Estimated by a model fitted to DFT

crystal & functional & remark & work of separation [J/m²] \\
\hline
Fm-3m Co2MnGa(111) on I4/mmm MoSi2(110) & estimated r2SCAN+rVV10 & - & 4.25 \\
Mo (100)/Sr (10-10) stack & estimated r2SCAN+rVV10 & - & 1.81 \\
ThNi2 (10-10)/monoclinic MoTe2 (001) stack & estimated r2SCAN+rVV10 & - & 1.81 \\
Ta6S (100)/AlTi4N3 (0001) stack & estimated r2SCAN+rVV10 & - & 4.1 \\
CuS2 (110)/Co2B (101) stack & estimated r2SCAN+rVV10 & - & 2.53 \\
In (110)/K2PtCl6 (111) stack & estimated r2SCAN+rVV10 & this method failed a lab check: work of separation & 0.38 \\
Fm-3m La(111) on I4/mcm Zr2Si(101) & estimated r2SCAN+rVV10 & - & 2.52 \\
NiMnSb (110)/TcP3 (100) stack & estimated r2SCAN+rVV10 & this method failed a lab check: work of separation & 2.04 \\
OsP2 (010)/Ca2SiO4 (010) stack & estimated r2SCAN+rVV10 & - & 0.86 \\
Ru(0001) on V2O5(001) (shcherbinaite structure) & estimated r2SCAN+rVV10 & this method failed a lab check: a work of adhesion's change between two substrates & 1.19 \\
trigonal La2O3 (0001)/Ga2Se3 (010) stack & estimated r2SCAN+rVV10 & - & 0.75 \\
ErAs (100)/Rh2S3 (100) stack & estimated r2SCAN+rVV10 & this method failed a lab check: work of separation & 1.26 \\
Cu (110)/Ti2N (110) stack & estimated r2SCAN+rVV10 & - & 4 \\
Sb2Te3 (0001)/SrGeTeO6 (11-22) stack & estimated r2SCAN+rVV10 & - & 0.36 \\
Ti6O (10-10)/TiAl3 (101) stack & estimated r2SCAN+rVV10 & - & 3.61 \\
HfSi2 (001)/Pd2Si (11-21) stack & estimated r2SCAN+rVV10 & - & 2.81 \\